Machine-learning estimates, not calculations

| crystal | functional | remark | result |
|---|---|---|---|
| P4/mmm MnGa(001) on R-3m CdCl2(0001) | estimated r2SCAN+rVV10 | this method failed a lab check: work of separation | work of interfacial separation 0.5 J/m^2 |
| film of cubic ThN (111) on cubic K<sub>2</sub>PdCl<sub>6</sub> (110) | estimated r2SCAN+rVV10 | this method failed a lab check: work of separation | work of interfacial separation 2.8 J/m^2 |
| film of cubic KNiF<sub>3</sub> (100) on cubic C (100) | estimated r2SCAN+rVV10 | - | work of interfacial separation 1.7 J/m^2 |
| film of cubic Pd<sub>3</sub>Sn (111) on NaCl-type ThSe (100) | estimated r2SCAN+rVV10 | - | work of interfacial separation 2.2 J/m^2 |
| film of cubic InP (100) on tetragonal Zn<sub>3</sub>P<sub>2</sub> (001) | estimated r2SCAN+rVV10 | - | work of interfacial separation 1.2 J/m^2 |
| film of tetragonal TiSb<sub>2</sub> (112) on C15 YRh<sub>2</sub> (111) | estimated r2SCAN+rVV10 | - | work of interfacial separation 3.4 J/m^2 |
| film of trigonal IrGe<sub>4</sub> (10-11) on rhombohedral PdCoO<sub>2</sub> (0001) | estimated r2SCAN+rVV10 | - | work of interfacial separation 4 J/m^2 |
| film of B2 PrMg (110) on L21 Co<sub>2</sub>FeSi (110) | estimated r2SCAN+rVV10 | - | work of interfacial separation 3 J/m^2 |
| film of orthorhombic Cr<sub>3</sub>C<sub>2</sub> (001) on MoSi2-type TaNi<sub>2</sub> (112) | estimated r2SCAN+rVV10 | - | work of interfacial separation 4.7 J/m^2 |
| film of cubic KHgF<sub>3</sub> (100) on orthorhombic CsCuO (100) | estimated r2SCAN+rVV10 | - | work of interfacial separation 1.3 J/m^2 |
| film of tetragonal Ta<sub>2</sub>Ni (211) on tetragonal YSi<sub>2</sub> (001) | estimated r2SCAN+rVV10 | - | work of interfacial separation 4.1 J/m^2 |
| film of tetragonal Zr<sub>3</sub>Ge (100) on cubic ZrB<sub>12</sub> (110) | estimated r2SCAN+rVV10 | - | work of interfacial separation 5 J/m^2 |
| film of hexagonal LiPd (10-11) on orthorhombic BaAg<sub>2</sub> (011) | estimated r2SCAN+rVV10 | - | work of interfacial separation 1.5 J/m^2 |
| film of trigonal TiTe<sub>2</sub> (0001) on cubic Cs<sub>2</sub>TeCl<sub>6</sub> (111) | estimated r2SCAN+rVV10 | this method failed a lab check: work of separation | work of interfacial separation 0.2 J/m^2 |
| film of trigonal SrSb<sub>2</sub>O<sub>6</sub> (11-20) on monoclinic MnPS<sub>3</sub> (001) | estimated r2SCAN+rVV10 | - | work of interfacial separation 0.3 J/m^2 |
| Fd-3m LiZn(111) on Pbcm PbO(100) | estimated r2SCAN+rVV10 | this method failed a lab check: work of separation | work of interfacial separation 0.5 J/m^2 |
| film of tetragonal CoPt (001) on rhombohedral CuAlO<sub>2</sub> (11-20) | estimated r2SCAN+rVV10 | this method failed a lab check: work of separation | work of interfacial separation 1.6 J/m^2 |
| HfSi<sub>2</sub> (111)/CuPd (110) interface | estimated r2SCAN+rVV10 | this method has passed no lab check, and failed one on pairs that react | work of separation (WoS) 3.7 J/m^2 |
| P63/mcm Ta5N6(0001) on Pm-3m VIr3(111) | estimated r2SCAN+rVV10 | - | work of interfacial separation 3.3 J/m^2 |
| film of face-centered cubic Ni (100) on tetragonal PaAs<sub>2</sub> (001) | estimated r2SCAN+rVV10 | - | work of interfacial separation 3.2 J/m^2 |
| film of cubic TiIr<sub>3</sub> (110) on tetragonal Ti<sub>2</sub>N (110) | estimated r2SCAN+rVV10 | - | work of interfacial separation 5.8 J/m^2 |
| Im-3m W(100) on F-43m ZnTe(100) | estimated r2SCAN+rVV10 | this method failed a lab check: work of separation | work of interfacial separation 2.2 J/m^2 |
| film of α2-Ti<sub>3</sub>Al (0001) on α-Th (100) | estimated r2SCAN+rVV10 | - | work of interfacial separation 2.8 J/m^2 |
| film of orthorhombic HfSi<sub>2</sub> (010) on tetragonal W<sub>2</sub>B (001) | estimated r2SCAN+rVV10 | - | work of interfacial separation 6 J/m^2 |
| film of hexagonal Ti (0001) on cubic LaMg (100) | estimated r2SCAN+rVV10 | - | work of interfacial separation 2.5 J/m^2 |
| film of orthorhombic TaNi<sub>3</sub> (001) on trigonal SiTe<sub>2</sub> (0001) | estimated r2SCAN+rVV10 | - | work of interfacial separation 2.4 J/m^2 |
| film of orthorhombic V<sub>6</sub>Si<sub>5</sub> (011) on hexagonal NdGa<sub>2</sub> (0001) | estimated r2SCAN+rVV10 | - | work of interfacial separation 3 J/m^2 |
| C2/c Cu6Sn5(001) on P63/mmc Li3P(0001) | estimated r2SCAN+rVV10 | this method failed a lab check: work of separation | work of interfacial separation 1.2 J/m^2 |
| film of hexagonal Zr<sub>5</sub>Al<sub>3</sub>C (0001) on hexagonal Tc (0001) | estimated r2SCAN+rVV10 | - | work of interfacial separation 4.2 J/m^2 |
| film of cubic Pd<sub>3</sub>Sn (100) on cubic PbSe (100) | estimated r2SCAN+rVV10 | this method failed a lab check: work of separation | work of interfacial separation 1.8 J/m^2 |
| film of cubic TiN (100) on cubic TiCoSb (110) | estimated r2SCAN+rVV10 | this method failed a lab check: work of separation | work of interfacial separation 1.7 J/m^2 |
| Cmce CoGe2(110) on P63/mmc Ho(0001) | estimated r2SCAN+rVV10 | - | work of interfacial separation 3.6 J/m^2 |